# Values estimated by a neural network

lead chromate (PbCrO₄) (P2₁/c), neutral oxygen vacancy, O-rich; ML-r²SCAN; defect formation energy 2.8 eV
ZnTiO₃(0001) covered by Ni(111); ML-r2SCAN+rVV10 with HSE06 band edges; φBn 2.1 eV
ML BiOBr/As(0001) interface; ML-r2SCAN+rVV10; work of adhesion W_adh for rigid separation 0.2 J/m2
potassium orthovanadate (K₃VO₄) (I4̄2m), (101) slab; ML-r²SCAN; valence band maximum below the vacuum level 4.2 eV
C₁₀H₁₇N₃O₅S (P2₁); ML-r2SCAN+rVV10; valence-band hole effective mass 10 mₑ
Th₂Mn₂Al₂Rh₃ (P3̄m1); ML-PBEsol; predicted energy gap 0.0 eV
amorphous Si57Sb33Li10 oxide; ML-r2SCAN with HSE06's shift (remark: a learned potential made the glass; this method failed a lab check); predicted band gap energy by the Tauc method 4.2 eV
NH₄In₄I₅ (P4̄), (101) slab, from the bulk band edges; ML-HSE06; valence band maximum below the vacuum level 5.5 eV
Ag2NiHfS4 (I-4); ML-r²SCAN; bulk modulus K 63 GPa
Hf₁₄ZrReO₃₂ (P1), (101) slab; ML-r²SCAN; surface energy per unit area 1.5 J/m2
Si4TeSe6S (Cc); ML-r2SCAN and r2SCAN+rVV10; electronic dielectric constant 4.9
ML BiOCl/ZrTe₂ interface; ML-r2SCAN+rVV10; work of adhesion W_adh for rigid separation 0.2 J/m2